Crystal; Symmetry; System; Theory; Remark; Result
Li3MnAl3O7; P21; -; ML-r2SCAN+U; -; shear modulus 52 GPa
Ti3In2; Pnma; Ti and In on each other's sites, charge: 0; ML-r2SCAN; -; energy to exchange two nearby atoms 1.3 eV
Al0.125Ga0.875As0.5625P0.4375–In0.4375Al0.5Ga0.0625P heterointerface, strained to GaAs (001); -; -; ML-HSE06 + spin-orbit coupling; this method failed a lab check; hole barrier from the first layer into the second 0.6 eV
Al2O3–Bi2O3 glass (86 mol% Al2O3, 14 mol% Bi2O3); -; -; ML-r2SCAN; a learned potential made the glass; static dielectric constant 11
In0.375Al0.625P–In0.375Al0.5625Ga0.0625As heterointerface, strained to In0.375Al0.625As (001); -; -; ML-HSE06 + spin-orbit coupling; this method failed a lab check; electron barrier from the first layer into the second 0.1 eV
CaAg4S3(001) surface; Cmcm; from the bulk band edges; ML-r2SCAN; -; ionization potential 4.9 eV
CoMg3Zn4; P4/mmm; -; ML-r2SCAN; -; predicted band gap 0.0 eV
Zr3BTe2; P63/mmc; -; ML-r2SCAN; -; resistivity at 300 K 30 μΩ cm
TlCoIrCl6; C2; -; ML-r2SCAN+rVV10; -; shear modulus 9 GPa
ReBO4; I41/amd; Re and B on each other's sites, charge: 0; ML-r2SCAN; -; energy to exchange two nearby atoms 4.9 eV
SrB2S4; R-3; S-on-Sr antisite; ML-r2SCAN with HSE06 band edges; further charges may be stable; transition level above valence band (0/-1) 1.9 eV
ZrMoSi; Pnma; -; ML-PBEsol, from the Fermi surface; -; mean plasma frequency 3.1 eV
ScPd3/N-terminated diamond(111); -; -; ML-r2SCAN; -; interface energy 4.4 J/m²
Sr2YNbO6 (strontium yttrium niobate); Fm-3m; (111) slab, from the bulk band edges; ML-HSE06; -; ionization potential 3.9 eV
amorphous In45Zn42Sn13 oxide; -; -; ML-r2SCAN+rVV10; a learned potential made the glass; density 6.4 g/cm³
HgBe2Te3; Fdd2; Hg vacancy; ML-HSE06; further charges may be stable; transition level above valence band (+1/0) 0.0 eV